Surrogate-model predictions

| formula | theory | interfacial work of separation [J/m2] |
|---|---|---|
| I41/amd Mo2N(001) on I4/m Nb4N5(001) | surrogate r2SCAN+rVV10 | 4.21 |
| P-3m1 ZrTe2(0001) on P4/nmm Ta2Se(001) | surrogate r2SCAN+rVV10 | 0.42 |
| I4/m Zr5Te4(100) on Pm-3m YbIn(100) | surrogate r2SCAN+rVV10 | 1.33 |
| tetragonal ZnSnP₂(101) on top of tetragonal AgInS₂(101) | surrogate r2SCAN+rVV10 | 1.01 |